Approximate values from a learned model for known or invented materials:

[ML-DFT (r2SCAN)] hexagonal Ir6CrGe6 (P6/mmm, hexagonal), pair of Ir_Cr and Cr_Ir antisite defects, charge: 0: energy to exchange two nearby atoms = 1.03 eV
[ML-DFT (r2SCAN)] orthorhombic SnAl2ZnO6 (Pna21, orthorhombic), pair of Al_Sn and Sn_Al antisite defects, charge: 0: energy to exchange two nearby atoms = 0.77 eV
[ML-r²SCAN+rVV10] Nb3AsS6 (P6322), Nb and As on each other's sites, charge: 0: energy to exchange two nearby atoms = 2.44 eV
[ML-DFT (r2SCAN)] tetragonal Zr3F (P42/n, tetragonal), pair of F_Zr and Zr_F antisite defects, charge: 0: energy to exchange two nearby atoms = 2.55 eV